Approximate values from a learned model for materials that may not exist (not simulated directly).

K2Cd3GeAs4 (space group Ibam) was studied in ML-DFT (r2SCAN), where its effective mass of holes equals 0.59 mₑ.

Within ML-DFT (r2SCAN), Ti in dilute solid solution in Mg (space group I4/mmm) is found to have an impurity solution energy relative to its pure element of 0.74 eV.

Fm-3m Ni(111) on Pna21 MgSiN2(100) was studied in ML-r2SCAN+rVV10 (remark: this method failed a lab check), where its work of separation per unit area equals 2.40 J/m^2.

Within ML-r2SCAN+rVV10, K12Ti11WS30 (space group P1) (at T = 300 K) is found to have an isotopically pure lattice thermal conductivity of 0.69 W m⁻¹ K⁻¹.

IrO2(110)/single-layer BiOCl was studied in ML-r2SCAN+rVV10 with HSE06 band edges (remark: this method failed a lab check), where its Φ_Bn equals 0.33 eV.

K3Na3Cr2N6 (space group Cmc21) was studied in ML-DFT (r2SCAN), where its compression modulus equals 49.4 GPa.

glassy Al0.41Si0.38Hf0.21Ox was studied in ML-DFT (r2SCAN) (remark: a learned potential made the glass), where its total dielectric constant (electronic + ionic) equals 8.0.

Se-site N (N_Se) in Al2Hf2O5Se2 (space group I4/mmm) was studied in ML-hybrid DFT (HSE06) (remark: further charges may be stable), where its acceptor ionization energy (0/-1) equals 0.48 eV.

the (331) AlAs surface (space group F-43m) was studied in ML-DFT (r2SCAN), where its E_surf equals 1.08 J/m^2.

Within ML-r2SCAN+rVV10 with HSE06 band edges, a film of ZrSiO4(110) [I41/amd] on BaH2(001) [Pnma], lattice match 2 is found to have a valence band offset (ZrSiO4 relative to BaH2) of -2.73 eV.

Fm-3m HfC(100) on Fm-3m BaSe(100) was studied in ML-r2SCAN+rVV10 with HSE06 band edges (remark: this method failed a lab check), where its Φ_Bn equals 1.24 eV.

InxGa1−xAs (x = 0.3125)/InAs1−xPx (x = 0.5625), pseudomorphic on InP(001) was studied in ML-HSE06 + SOC (remark: this method failed a lab check), where its conduction band offset (InAs0.4375P0.5625 relative to In0.3125Ga0.6875As) equals 0.07 eV.

Within ML-DFT (r2SCAN), Mg3TeSe2 (space group Cmcm) is found to have a r2SCAN high-frequency relative permittivity of 5.95.

the (114) AlPo2BiPb4 surface (space group Immm) was studied in ML-r2SCAN+rVV10, where its E_surf equals 0.38 J/m^2.

Within ML-r2SCAN+rVV10, NaTl5Ag4S10 (space group I-4) is found to have a compression modulus of 50.8 GPa.

Within ML-r2SCAN+rVV10 with HSE06 band edges, CaF2(111) (fluorite type) with a Sn(100) overlayer is found to have a Φ_Bn of 3.91 eV.

Within ML-DFT (r2SCAN), Ca3Ir8B6 (space group Fmmm) is found to have a bulk resistivity at room temperature of 31.1 micro-ohm cm.

ScMo2N5 (space group C2) was studied in ML-DFT (r2SCAN), where its estimated band gap E_g equals 0.47 eV.

glassy Sn–Ge–Te–Se (24 at.% Sn, 28 at.% Ge, 28 at.% Te and 20 at.% Se) was studied in ML-r2SCAN+rVV10 (remark: a learned potential made the glass), where its elastic modulus (E) equals 28.7 GPa.

the (11-2) Sr2Ca3Au2 surface (space group C2/m) was studied in ML-r2SCAN+rVV10, where its E_surf equals 0.56 J/m^2.

Within ML-r2SCAN+rVV10 with HSE06 band edges, Au(100)/single-layer Bi2Te3 (remark: this method failed a lab check) is found to have a Φ_Bn of -0.60 eV.

Sc2TiSn4P4 (space group Pm) was studied in ML-DFT (r2SCAN), where its E_form equals -0.69 eV/atom.

glassy Si–As–Sb–Te (17 at.% Si, 6 at.% As, 11 at.% Sb and 66 at.% Te) was studied in ML-r2SCAN+D3 (remark: a learned potential made the glass), where its formation energy per atom (ΔE_f) equals 0.03 eV/atom.

Within ML-r2SCAN+rVV10, glassy P0.7In0.3Ox (remark: a learned potential made the glass) is found to have a formation energy per atom (E_form) of -2.27 eV/atom.